Properties predicted by machine learning for known or invented materials (not first-principles results):

We ran ML-r2SCAN on TlAlS2 (P63/mmc) and found that its ε(0) is 30.3.
When the (103) surface of La3Nb2C6 (I4/mmm) is calculated with an ML model of the study of adsorption in HSE06+D4 (starting from r2SCAN's structures), the ΔE_ads of H (HSE06-D4) is -1.29 eV.
When InP (001) with an YAs overlayer is calculated with ML-r2SCAN, the energy per unit interface area is 0.24 J m-2.
When silver vacancy migration in CrAgO2 (R-3m, no. 166) (ion charge: 1, path: the easiest) is calculated with ML-r2SCAN on a learned potential's paths, the diffusion energy barrier is 0.61 eV.
When cubic YbHg (110) grown on spinel MgSc2S4 (110) is calculated with ML-r2SCAN+rVV10 (remark: this method failed a lab check), the work of separation (WoS) is 1.35 J m-2.
We ran ML-r2SCAN on the (0001) surface plane of Sc8P3NS3 (R-3m, no. 166) and found that its work function is 4.33 eV.
When the (11-20) surface plane of Al (P63/mmc, no. 194) is calculated with ML-r2SCAN+rVV10, the work function is 4.18 eV.
We ran ML-HSE06 on the (001) surface plane of Sc2MgSe4 (Imma, no. 74) (from the bulk band edges) and found that its VBM depth below vacuum is 6.09 eV.
We ran ML-r2SCAN on LiHg4AlAs4 (P-42m) and found that its ΔEf is -0.15 eV per atom.
When IrTe2/single-layer PtTe2 is calculated with ML-r2SCAN+rVV10, the Wad (unrelaxed) is 0.53 J m-2.
We ran ML-r2SCAN+rVV10 on PdC6N4H8Cl2 (P-1, no. 2) and found that its estimated VBM–CBM gap is 2.45 eV.
When amorphous Ni74Mg26 oxynitride with 48% N is calculated with ML-r2SCAN+rVV10 (remark: a learned potential made the glass), the E is 112 GPa.